Neural-network predictions (not calculations).

crystal & space group & theory & remark & maximum zone-center phonon frequency (no LO-TO splitting) [cm^-1] \\
\hline
Nb3CoO9 & C2/c & ML-r²SCAN & without LO-TO splitting & 959 \\
CoRaKF6 & P6_3mc & ML-r²SCAN+U & without LO-TO splitting & 569 \\
Ga4HgAs4Se & P-1 & ML-r²SCAN+rVV10 & without LO-TO splitting & 278 \\
Nb2S & P6_3/mmc & ML-r²SCAN & without LO-TO splitting & 364 \\
MgBe4Se3S2 & Cmc21 & ML-r²SCAN+rVV10 & without LO-TO splitting & 611 \\
KScHBP2O9 & P-1 & ML-r²SCAN & without LO-TO splitting & 3331 \\
ScSb2AsPt & R3 & ML-r²SCAN+rVV10 & without LO-TO splitting & 237 \\
spinel Sc2MgS4 & - & ML-r²SCAN & without LO-TO splitting & 378 \\
ordered Ba0.5Sr0.5N2O6 & P2_12_12 & ML-r²SCAN & without LO-TO splitting & 1530 \\
ordered Ca1.5Sr0.5ScTaO6 & Pn-3m & ML-HSEsol & without LO-TO splitting & 900 \\
SnZnCe4S8 & F-43m & ML-r²SCAN & without LO-TO splitting & 301 \\
FeV2O4 & I41/a & ML-r²SCAN+U & without LO-TO splitting & 647 \\
InAg3Ge8P4S16 & Pnnm & ML-r²SCAN & without LO-TO splitting & 513 \\
Cd2P2O7 & P-1 & ML-r²SCAN & without LO-TO splitting & 1166 \\
AlLiF4 & C2/c & ML-r²SCAN & without LO-TO splitting & 689 \\
BeSr2BaO5 & P2_1/c & ML-r²SCAN & without LO-TO splitting & 1020 \\